compound & space group & case & functional & remark & result \\
\hline
TiPt$_6$Sn & Fm-3m & - & ML-r2SCAN+rVV10 & - & compression modulus 250 GPa \\
CsKPo & P4/nmm & - & ML-r2SCAN+rVV10 & - & formation enthalpy -1.12 eV/atom \\
Ba$_3$As$_6$O$_6$N$_8$ & P-3 & Li on the Ba site & ML-r2SCAN with HSE06 band edges & further charges may be stable & (1-/0) CTL above the VBM 0.79 eV \\
PtAuBe2 & Fm-3m & (110) surface & ML-r²SCAN & - & work function 5.08 eV \\
Sr$_3$Ni$_2$Ge$_4$ & C2/m & (110) slab & ML-r²SCAN & - & work function 2.72 eV \\
Ge/Hg$_x$Cd$_{1-x}$S (x = 0.3125) heterojunction, strained to AlAs$_{0.875}$Sb$_{0.125}$ (001) & - & - & ML-HSE06+SOC & this method failed a lab check & conduction band lineup (Hg$_{0.3125}$Cd$_{0.6875}$S measured from Ge) -0.63 eV \\
Ti$_6$IrCu & C2/m & - & ML-r²SCAN & - & formation enthalpy -0.29 eV/atom \\
Al3Sc(111) on TiO2-ended BaTiO3(001) (cubic perovskite structure) & - & - & ML-r2SCAN+rVV10 & this method failed a lab check & reversible work per unit area to separate the interface into two free surfaces 1.74 J m⁻² \\
RaGa$_2$SiSe$_6$ & P1 & - & ML-r²SCAN & - & mean linear CTE at 300 K 14.0 ppm/K \\
Zn$_3$B$_2$S$_6$ & R3 & (10-17) slab & ML-r2SCAN+rVV10 & - & surface formation energy 0.56 J m⁻² \\
PtSn2 on CdZnTe2(110) & - & - & ML-r²SCAN & - & energy per unit interface area 0.68 J m⁻² \\
ScTi$_3$Be$_4$Ge$_4$ & P-3m1 & - & ML-PBEsol & - & compression modulus 127 GPa \\
In$_x$Ga$_{1-x}$Sb (x = 0.375)/In$_x$Al$_{1-x}$Sb (x = 0.4375) heterojunction, strained to GaSb (001) & - & - & ML-HSE06+SOC & this method failed a lab check & conduction band lineup (In$_{0.4375}$Al$_{0.5625}$Sb measured from In$_{0.375}$Ga$_{0.625}$Sb) 0.55 eV \\
hafnium titanium oxide glass (Hf$_{0.83}$Ti$_{0.17}$O$_2$) & - & - & ML-r2SCAN+rVV10 & a learned potential made the glass & formation energy E$_f$ -3.67 eV/atom \\
1L MoSSe (Se side down)/Fe(110) interface & - & - & ML-r2SCAN+rVV10 & - & energy per unit area to separate the interface into unrelaxed slabs 1.38 J m⁻² \\
PtIn$_2$–ZnO(10-10) interface & - & - & ML-r²SCAN & - & energy per unit interface area 1.19 J m⁻² \\
Sr$_6$Ca$_9$Hg$_5$O$_{20}$ & C2 & - & ML-r²SCAN & - & static ε$_r$ 14.2 \\
Y$_2$Zn$_2$In & P4/mbm & - & ML-r²SCAN & - & shear elastic modulus 41.3 GPa \\
V$_8$ZnGe$_7$F$_{24}$ & I-4 & (100) slab & ML-r2SCAN+rVV10 & - & surface formation energy 0.39 J m⁻² \\
VHf & Cmcm & (041) surface & ML-PBEsol & - & surface formation energy 2.17 J m⁻² \\
GaAs/AlN$_{0.1875}$P$_{0.5625}$Sb$_{0.25}$ heterojunction, strained to In$_{0.5625}$Ga$_{0.4375}$As$_{0.3125}$P$_{0.6875}$ (001) & - & - & ML-HSE06+SOC & this method failed a lab check & valence band lineup (GaAs measured from AlN$_{0.1875}$P$_{0.5625}$Sb$_{0.25}$) 0.36 eV \\
Rb$_6$InP$_3$S$_{14}$ & C2/c & antisite In on the S sublattice & ML-DD-RSH-CAM & further charges may be stable & (0/1+) CTL above the VBM 2.38 eV \\
Si$_3$SbP$_2$N$_9$ & P-3 & - & ML-r²SCAN & - & r2SCAN-calculated ε$_{inf}$ 4.58 \\
LaAcCCl$_2$ & P2$_1$/m & neutral vacant Ac site, Ac-rich chemical potentials & ML-r²SCAN & - & energy of formation 5.02 eV \\
BaGa$_4$O$_7$ & Pnma & - & ML-r²SCAN & - & estimated VBM–CBM gap 3.49 eV \\
Li$_2$Sn$_3$Te$_4$ & C2/m & - & ML-r2SCAN+rVV10 & without LO-TO splitting & highest Γ-point phonon frequency 306 1/cm \\
V$_5$Si$_3$(100) on a SrO(100) substrate & - & - & ML-r2SCAN+rVV10 with HSE06 band edges & this method failed a lab check & n-type Schottky barrier 0.68 eV \\
K$_2$ZnPH & P2$_1$/m & (013) slab & ML-r²SCAN & - & surface formation energy 0.32 J m⁻² \\
TiLaGeO$_x$ glass (Ti:La:Ge = 77:15:8) & - & - & ML-r2SCAN with HSE06's shift & a learned potential made the glass; this method failed a lab check & estimated Tauc gap 4.15 eV \\
Al$_2$Ti$_3$Si$_2$O$_{13}$ & P31m & (11-20) slab & ML-r²SCAN & - & ionization potential (IP) 7.61 eV \\
FrMnBr3 & P63/mmc & - & ML-HSE06 & - & clamped-ion dielectric permittivity ε(∞) 3.30 \\
zinc diphosphide & P4$_3$2$_1$2 & migration of the Zn vacancy, ion charge: 2, path: the easiest & ML-r2SCAN on a learned potential's paths & - & migration barrier 1.24 eV \\